Estimated by a model fitted to DFT

| formula | theory | remark | ideal work of separation [J m-2] |
|---|---|---|---|
| P213 CoSi(110) on P42/mnm TaO2(100) | ML-estimated r²SCAN+rVV10 | - | 1.21 |
| P-3m1 CaMg2As2(0001) on F-43m GaP(111)A | ML-estimated r²SCAN+rVV10 | - | 1.02 |
| Os(0001) on NaTaO3(001) (orthorhombic perovskite structure) | ML-estimated r²SCAN+rVV10 | this method failed a lab check: a work of adhesion's change between two substrates | 1.14 |
| P63/mmc Os(0001) on Fddd RuAl2(001) | ML-estimated r²SCAN+rVV10 | this method failed a lab check: work of separation | 4.92 |
| AlSb(110) (F-43m)/SrY2O4(100) (Pnma) | ML-estimated r²SCAN+rVV10 | - | 0.93 |
| InTe(100) (Fm-3m)/Zr3AlN(001) (Cmcm) | ML-estimated r²SCAN+rVV10 | - | 2.2 |
| Ag(111)–BeAl2O4(101) (olivine type) interface | ML-estimated r²SCAN+rVV10 | this method failed a lab check: a work of adhesion's change between two substrates | 0.81 |
| Rh(111) (Fm-3m)/TiB(101) (Pnma) | ML-estimated r²SCAN+rVV10 | - | 5.59 |
| P42/mnm MgH2(100) on I41/amd HfSiO4(110) | ML-estimated r²SCAN+rVV10 | - | 2.01 |
| Fm-3m PbS(100) on Pnma Sr2Si(001) | ML-estimated r²SCAN+rVV10 | - | 1.07 |
| P4/mmm TiAl(001) on P4/mmm Sr2Nb5O9(001) | ML-estimated r²SCAN+rVV10 | - | 2.76 |
| Pt2B(0001) (P6_3/mmc)/Sc3InN(110) (Pm-3m) | ML-estimated r²SCAN+rVV10 | - | 3.25 |
| Ni(110) (Fm-3m)/NiSi(001) (Pnma) | ML-estimated r²SCAN+rVV10 | - | 4.51 |
| R-3m NaHoS2(10-14) on Fm-3m KCl(100) | ML-estimated r²SCAN+rVV10 | - | 0.35 |
| MgS(100) (Fm-3m)/K2SO4(001) (Pnma) | ML-estimated r²SCAN+rVV10 | - | 0.38 |
| AuSn(10-10) (P6_3/mmc)/NiS(11-20) (R3m) | ML-estimated r²SCAN+rVV10 | - | 1.26 |
| HgIn(10-14) (R-3m)/Au(100) (Fm-3m) | ML-estimated r²SCAN+rVV10 | - | 1.98 |
| LaAlO3(0001) (R-3c)/MgO2H2(0001) (P-3m1) | ML-estimated r²SCAN+rVV10 | - | 0.91 |
| MgAl2Se4(0001) (R-3m)/MgGeP2(110) (I-42d) | ML-estimated r²SCAN+rVV10 | - | 0.19 |
| TmIn3(111) (Pm-3m)/NbP(001) (I4_1md) | ML-estimated r²SCAN+rVV10 | - | 3.2 |
| HoTe(100) (Fm-3m)/Ti(10-10) (P6_3/mmc) | ML-estimated r²SCAN+rVV10 | - | 2.17 |
| YMg(100) (Pm-3m)/Cu3NbSe4(100) (P-43m) | ML-estimated r²SCAN+rVV10 | this method failed a lab check: work of separation | 2.21 |
| Tc(0001) (P6_3/mmc)/ZnTiO3(0001) (R-3) | ML-estimated r²SCAN+rVV10 | this method failed a lab check: work of separation | 1.51 |
| C2/c Cu6Sn5(100) on P-4m2 AlInP2(100) [zincblende (110)] | ML-estimated r²SCAN+rVV10 | this method failed a lab check: work of separation | 1.24 |
| I4/mmm TiH2(112) on Fd-3m La2Zr2O7(110) | ML-estimated r²SCAN+rVV10 | this method failed a lab check: work of separation | 1.05 |
| ThRh3(111) (Pm-3m)/CaPdF6(01-12) (R-3) | ML-estimated r²SCAN+rVV10 | this method failed a lab check: work of separation | 3.69 |
| ZrTe(11-20) (P-6m2)/Co2MnSi(110) (Fm-3m) | ML-estimated r²SCAN+rVV10 | - | 2.31 |
| P-6m2 NbN(10-10) on Cmcm CrB(111) | ML-estimated r²SCAN+rVV10 | - | 2.55 |
| Mg(0001) (P6_3/mmc)/Pt3Si(110) (C2/m) | ML-estimated r²SCAN+rVV10 | - | 3.27 |
| LaMg3(100) (Fm-3m)/CaZnF4(001) (I4_1/a) | ML-estimated r²SCAN+rVV10 | this method failed a lab check: work of separation | 1.79 |
| Nb(111) (Im-3m)/Hf5Si3(0001) (P6_3/mcm) | ML-estimated r²SCAN+rVV10 | - | 4.87 |
| R-3m NiBr2(0001) on Fm-3m GeTe(111) | ML-estimated r²SCAN+rVV10 | - | 0.24 |